README: all listed values are machine-learned estimates of what the stated method would give and should not be cited as calculations or measurements. Some random noise has been added.

What does ML-r2SCAN meta-GGA give for the separation energy per unit area (after relaxation, impurity kept on the side that minimizes the energy) of Al (111)/MgB-terminated MgB₂ (10-14) with a sheet density of 1.4e15 C atoms per cm² between film and substrate (remark: not checked against measurements)? 1.4 J/m^2.
The ML-r²SCAN+rVV10 relaxed adhesion energy (work per area to split the interface, minimized over which surface keeps the impurity) for Re (0001) bonded to MoO₂ (-101) with 6.2 atoms/nm² of C in between (remark: this method has passed no lab check, and failed one on pairs that react) is about 2.0 J/m^2.
Next is the Sb (0001)-on-NaCl (001) interface carrying 2.00 ML of Cl (remark: this method failed a lab check: a work of adhesion's change between two substrates), where ML-r²SCAN+rVV10 puts the interfacial work of separation (both surfaces relaxed, impurity retained by the one that binds it more strongly) at 0.4 J/m^2.
The ML-r2SCAN meta-GGA number for the impurity-modified work of separation of Ru (0001) deposited over B at 11.9 atoms per nm² on quartz-type GeO₂ (0001) (remark: not checked against measurements) is about 0.1 J/m^2.
The ML-r²SCAN+rVV10 value of the work of separation after relaxation for the RuAl (110)/B-terminated ZrB₂ (0001) stack with H at a dose of 1.3e15 cm^-2 between the layers (remark: this method has passed no lab check, and failed one on pairs that react) is 2.01 J/m^2.
The predicted interfacial work of separation (both surfaces relaxed, impurity retained by the one that binds it more strongly) for the Pd (001)/W-terminated W₂B (001) interface with a sheet density of 1.3e15 O atoms per cm² (remark: not checked against measurements), using ML-r2SCAN meta-GGA, is about 0.9 J/m^2.
The relaxed interfacial work of separation obtained with ML-r2SCAN meta-GGA for an interface holding 2/3 ML of N between AgMg (110) and TiSi-terminated Ti₅Si₃ (10-11) (remark: not checked against measurements) is 1.12 J/m^2.
Within the ML-r2SCAN meta-GGA approximation, the relaxed adhesion energy (work per area to split the interface, minimized over which surface keeps the impurity) for Cu (001) on TiO2-terminated BaTiO₃ (001) with O at a dose of 1.0e15 cm^-2 where the two meet (remark: not checked against measurements) takes the value 0.84 J/m^2.
